Properties predicted by machine learning for real and hypothetical materials (not simulated directly).

TiAl(101)/diamond-structured C(111); ML-r2SCAN+rVV10 with HSE06 band edges; n-type barrier height 3.94 eV
BaHfxTi1−xO3 (x = 0.75)/SrHfxSn1−xO3 (x = 0.25) heterostructure grown on PrScO3(001); an ML model of a dielectric-dependent hybrid + spin-orbit coupling (remark: this method failed a lab check); conduction band offset ΔE_c (positive if lower in the first layer) 0.43 eV
Tl12Te7S3O40 (P-1); ML-GGA-PBEsol; ΔE_f -0.99 eV/atom
ordered Cd0.5Hg0.5S (R3m), interchange of one Hg atom and one Cd atom, charge: 0; ML-r²SCAN; defect formation energy E_form of a closely spaced antisite pair 0.00 eV
intermetallic SrBaSn (Pnma), substitutional Mg impurity at the Sr site (Mg_Sr); ML-DD-RSH-CAM (remark: further charges may be stable); (−/0) CTL above the VBM 0.61 eV
intermetallic Ti3In8Ga(001) slab (P4/mmm); ML-r²SCAN; E_surf 0.81 J/m2
intermetallic Ce3Zr5(110) slab (Cmcm); ML-r²SCAN; electron work function 3.11 eV
film of trigonal TiSe2(0001) on AlB2-type YSi2(10-10); ML-r2SCAN+rVV10 (remark: this method failed a lab check); work of separation 0.56 J/m2
InxGa1−xP (x = 0.5625)/Si1−xGex (x = 0.96875) heterostructure grown on GaAs(110); ML-HSE06 + spin-orbit coupling (remark: this method failed a lab check); valence band offset ΔE_v (positive if lower in the second layer) -0.96 eV
intermetallic ScZnIn2Ir4 (F-43m); ML-r²SCAN; ΔE_f -0.48 eV/atom
SrGa2B2O7 (Cmcm); ML-r²SCAN; r2SCAN electronic dielectric constant 2.92
ZrTiO4 (P2/c), (11-1) surface; ML-r2SCAN+U+rVV10; valence band maximum below the vacuum level 7.54 eV
intermetallic Ti2NbPt9 (P3m1); ML-GGA-PBEsol; predicted E_gap 0.00 eV
Cu2ZnPbSeS3 (Cm), Zn and Cu on each other's sites, charge: 0; ML-r²SCAN; defect formation energy E_form of a closely spaced antisite pair 0.10 eV
CrB-type NiB(010) contact on orthorhombic BaSi2O5(100); ML-r2SCAN+rVV10 with HSE06 band edges (remark: this method failed a lab check); n-type barrier height 4.34 eV
rhombohedral RbYS2(0001) grown on tetragonal SnO2(110); ML-r2SCAN+rVV10 with HSE06 band edges; valence band offset ΔE_v (positive if lower in the substrate) 3.06 eV